{"compound": "KHfTi₄Ga₁₁Au₄", "space_group": "Cmmm, No. 65", "method": "ML-r²SCAN", "reflectivity at 650 nm [%]": 55.4}
{"compound": "SrMoN3", "space_group": "P1", "system": "at 300 K", "method": "ML-r²SCAN", "four-phonon share of heat-carrying phonon scattering in per cent": 5.19}
{"compound": "Ba2Pt4TiBi3", "space_group": "P-4m2", "method": "ML-r2SCAN+rVV10", "interband ε_2 at 0.75 eV": 30.6}
{"compound": "rhombohedral trifluoride-structured AlF₃(011̄2)–Al(111) interface", "method": "ML-r2SCAN+rVV10", "interlayer distance at the interface [Å]": 2.18}
{"compound": "MnTaTe4", "space_group": "P21/m", "method": "ML-r2SCAN+rVV10", "density of states at the Fermi level with spin-orbit coupling [per eV per atom]": 0.387}
{"compound": "TiIn₂Ga", "space_group": "I4/mmm, No. 139", "method": "ML-r²SCAN", "estimated SOC-corrected band gap [eV]": 0.00}
{"compound": "SrGa₂As₂O₇", "space_group": "R32, No. 155", "method": "ML-HSE", "electronic polarisability [Å³ per formula unit]": 18.4}
{"compound": "TaRuPZn", "space_group": "F4̄3m, No. 216", "method": "ML-r²SCAN", "unscreened Drude plasma energy [eV]": 2.14}
{"compound": "Ba2HgSe3", "space_group": "Pnma", "method": "ML-r2SCAN+rVV10", "effective electron mass in the c direction [m₀]": 0.29}
{"compound": "BaCu₂V₄", "space_group": "P4̄3m, No. 215", "method": "ML-r²SCAN", "reflectivity at 450 nm [%]": 52.6}
{"compound": "YGaSb", "space_group": "P3m1, No. 156", "method": "ML-r²SCAN", "ω_p,max [eV]": 4.60}
{"compound": "Y₃CS₆", "space_group": "P2₁/m, No. 11", "method": "ML-HSE", "estimated direct band gap with SOC [eV]": 1.44}
{"compound": "Sc₂TaTiNi₃Ru₂", "space_group": "C2/m, No. 12", "method": "ML-r²SCAN", "transport spin polarisation [%]": 3}
{"compound": "CuScAs₂O₇", "space_group": "C2, No. 5", "system": "at 300 K", "method": "ML-r²SCAN", "median speed of heat-carrying phonons [km/s]": 2.34}
{"compound": "Cu₂LiMoO₅", "space_group": "P1, No. 1", "method": "ML-r2SCAN+U", "calculated density [g/cc]": 5.12}
{"compound": "Rb₃Cr₂NiO₈", "space_group": "P2₁, No. 4", "method": "ML-r2SCAN+U", "T_MF [K]": 9.0}